# Estimates from a network trained on simulations for known or invented materials

| Formula | Symmetry | System | Functional | Remark | Result |
|---|---|---|---|---|---|
| Cr2NiTe4 | C2/m | - | ML-r2SCAN+rVV10 | - | shear modulus 32.8 GPa |
| glassy MgTaOx (Mg:Ta = 52:48) | - | - | ML-r2SCAN+rVV10 | a learned potential made the glass | Young's modulus 113 GPa |
| CoSi2(110)–1L-MoSi2N4 interface | - | - | ML-r2SCAN+rVV10 with HSE06 band edges | this method failed a lab check | electron barrier 1.14 eV |
| Ba3CaAl8O16 | P-31m | neutral vacancy on the oxygen sublattice, in the oxygen-rich limit | ML-DFT-r2SCAN | - | defect formation energy 6.52 eV |
| C16H16S2 | P21/c | - | ML-r2SCAN+rVV10 | - | bulk modulus 11.1 GPa |
| EuSi2/Si(100), with interfacial F | - | - | ML-DFT-r2SCAN | - | interface energy -0.06 J/m² |
| SO3 | R-3c | vacancy on the oxygen sublattice | ML-r2SCAN with HSE06 band edges | further charges may be stable | transition level above valence band (+1/0) 1.97 eV |
| nickel in iridium at 650 K | - | - | ML-DFT-r2SCAN | - | free energy of segregation to grain boundaries -0.22 eV |
| glassy Sb–Te–Se (15 at.% Sb, 77 at.% Te and 8 at.% Se) | - | - | ML-r2SCAN with HSE06's shift | a learned potential made the glass; this method failed a lab check | predicted Tauc gap 0.51 eV |
| ScNiSi3 | Cmmm | (130) surface | ML-DFT-r2SCAN | - | surface energy 1.51 J/m² |
| Ca2CrAl3 | P63/mmc | - | ML-DFT-r2SCAN | - | plasma frequency 3.03 eV |
| amorphous Si62La17Sr14Al7 oxide | - | - | ML-DFT-r2SCAN | a learned potential made the glass | predicted gap with tail states 4.46 eV |
| Ba15Pr5Al4Pb12 | P-6m2 | - | ML-DFT-r2SCAN | - | energy of formation -0.66 eV per atom |
| Bi2SbAsO8 | P-1 | at 300 K | ML-DFT-r2SCAN | - | isotopically pure lattice thermal conductivity 3.7 W/(m K) |
| CaNdSb3WO10 | Cmc21 | - | ML-DFT-r2SCAN | - | mean lattice thermal conductivity with one isotope of each element at 300 K by the Boltzmann equation in r2SCAN 1.39 W/(m K) |
| junction between In0.6875Al0.0625Ga0.25As and AlAs0.3125P0.1875Sb0.5 on InP(110) | - | - | ML-HSE06 + SOC | this method failed a lab check | hole barrier from the first layer into the second 0.11 eV |
| glassy AlGeBOx (Al:Ge:B = 71:22:7) | - | - | ML-r2SCAN+rVV10 | a learned potential made the glass | density 3.53 g/cm³ |
| HfNi2Sn | Fm-3m | (111) surface | ML-DFT-r2SCAN | - | work function 4.76 eV |
| ScAl2N3 | Amm2 | - | ML-DFT-r2SCAN | - | shear modulus 83 GPa |
| NaCl(100) covered by Ti3AlC2(0001) | - | - | ML-r2SCAN+rVV10 with HSE06 band edges | this method failed a lab check | electron barrier 0.68 eV |
| Ba3Cd6Ru2Pb3Se16 | C2/m | - | ML-DFT-HSE06 | - | predicted band gap 1.01 eV |
| Cs3(SeH)Se | P21/c | - | ML-DFT-r2SCAN | - | mean lattice thermal conductivity with one isotope of each element at 300 K by the Boltzmann equation in r2SCAN 0.36 W/(m K) |
| Ag(110)–1L-GeS interface | - | - | ML-r2SCAN+rVV10 | - | unrelaxed work of separation 0.88 J/m² |
| Au(100)–1L-PtTe2 interface | - | - | ML-r2SCAN+rVV10 with HSE06 band edges | this method failed a lab check | electron barrier 0.79 eV |
| Ti2VZn | P4/mmm | - | ML-DFT-r2SCAN | - | predicted band gap 0.00 eV |
| Rb2USO5F2 | P21/m | - | ML-DFT-r2SCAN | - | mean electron mass 34 electron masses |
| IrCu2Zn6 | P-3m1 | - | ML-DFT-r2SCAN | - | predicted band gap 0.00 eV |
| Sr3MgAg2 | I-42d | - | ML-DFT-r2SCAN | - | energy of formation -0.15 eV per atom |
| Ba3Co2RuO9 | Cm | - | ML-r2SCAN+U | - | energy of formation -2.04 eV per atom |
| junction between InAlAs (18.75% In) and GaSb on GaSb(001) | - | - | ML-HSE06 + SOC | this method failed a lab check | electron barrier from the first layer into the second 0.10 eV |
| Sr2Al2Te5 | P-3m1 | strontium-on-aluminum antisite, at the defect's most favorable μ limit | ML-r2SCAN+rVV10 with HSE06 band edges | further charges may be stable | formation energy with Fermi level in mid gap 0.41 eV |
| Ge4Se | Immm | - | ML-r2SCAN+rVV10 | - | shear modulus 36.5 GPa |